Machine-learning estimates, not calculations

formula	functional	remark	work of separation [J m-2]
bismuth indate (110) with a calcium selenide (100) overlayer	estimated r2SCAN+rVV10	-	0.73
AlInP2 (100) [zincblende (110)] with a nickel phosphorus trisulfide (001) overlayer	estimated r2SCAN+rVV10	-	0.33
potassium peroxide (110) with a RbTmS2 (10-11) overlayer	estimated r2SCAN+rVV10	-	0.62
strontium telluride (100) with a calcium metaantimonate (10-12) overlayer	estimated r2SCAN+rVV10	-	0.78
Nb5B6 (010) with a hafnium disilicide (010) overlayer	estimated r2SCAN+rVV10	-	4.45
Sr3BiN (110) with a hexagonal cadmium selenide (11-20) overlayer	estimated r2SCAN+rVV10	-	0.88
Al3Sc(111) on TiO2-ended SrTiO3(001) (cubic perovskite structure)	estimated r2SCAN+rVV10	this method failed a lab check: a work of adhesion's change between two substrates	1.49
P4/mmm Ba2Nb5O9(001) on P4/nmm PaAs2(001)	estimated r2SCAN+rVV10	-	1.48
LaCuO3 (10-14) with a bcc tungsten (110) overlayer	estimated r2SCAN+rVV10	-	4.59
I4/mcm W2B(211) on P4/nmm LaOF(001)	estimated r2SCAN+rVV10	this method failed a lab check: work of separation	1.34
Fm-3m VH2(111) on P63/mmc Co(10-10)	estimated r2SCAN+rVV10	-	3.63
rhombohedral molybdenum disulfide (0001) with a Cu3Au (111) overlayer	estimated r2SCAN+rVV10	this method failed a lab check: work of separation	0.94
chromium tetraboride (101) with an Y3Ge5 (011) overlayer	estimated r2SCAN+rVV10	-	2.26
gold (111) with a NbIr3 (110) overlayer	estimated r2SCAN+rVV10	-	3.35
LaZn5 (0001) with a copper dialuminide (110) overlayer	estimated r2SCAN+rVV10	-	2.46
platinum (111)/nickel monosilicide (111) (MnP type)	estimated r2SCAN+rVV10	this method has passed no lab check, and failed one on pairs that react	4.1
Ti8C5 (01-12) with a lutetium monosulfide (100) overlayer	estimated r2SCAN+rVV10	-	1.66
P63/mmc Nd(0001) on P6/mmm YCu5(11-21)	estimated r2SCAN+rVV10	-	2.44
tungsten ditelluride (001) with a β-W (111) overlayer	estimated r2SCAN+rVV10	-	2.14
dicalcium stannide (100) with a cubic carbon (111) overlayer	estimated r2SCAN+rVV10	-	1.88
hafnium germanate (001) with a hafnium nitride (100) overlayer	estimated r2SCAN+rVV10	this method failed a lab check: work of separation	2.61
molybdenum (110)/yttrium tantalate (010) (M′-fergusonite type)	estimated r2SCAN+rVV10	this method failed a lab check: a work of adhesion's change between two substrates	1.44
lead (111)/B-ended ditantalum boride (001) (CuAl2 type)	estimated r2SCAN+rVV10	this method has passed no lab check, and failed one on pairs that react	1.76
bismuth diselenide (100) with an iron rhodium (110) overlayer	estimated r2SCAN+rVV10	this method failed a lab check: work of separation	2.28
SrMg2Bi2 (0001) with a ruthenium aluminide (100) overlayer	estimated r2SCAN+rVV10	this method failed a lab check: work of separation	2.91
Fm-3m ScAs(100) on Pnnm RuP2(101)	estimated r2SCAN+rVV10	this method failed a lab check: work of separation	1.45
zirconium ditelluride (0001) with a tantalum dioxide (110) overlayer	estimated r2SCAN+rVV10	-	0.53
Ba2ZrO4 (001) with a Mo3Al2C (100) overlayer	estimated r2SCAN+rVV10	this method failed a lab check: work of separation	1.51
sodium (110)/cuprous oxide (111) (cuprite type)	estimated r2SCAN+rVV10	this method failed a lab check: a work of adhesion's change between two substrates	1.25
indium monoselenide (0001) [P-6m2] with a molybdenum disilicide (110) overlayer	estimated r2SCAN+rVV10	this method failed a lab check: work of separation	0.62
InGaP2 (112) [zincblende (110)] with a ruthenium (10-11) overlayer	estimated r2SCAN+rVV10	this method failed a lab check: work of separation	3.35
FeNi (100) with an erbium (0001) overlayer	estimated r2SCAN+rVV10	-	3.9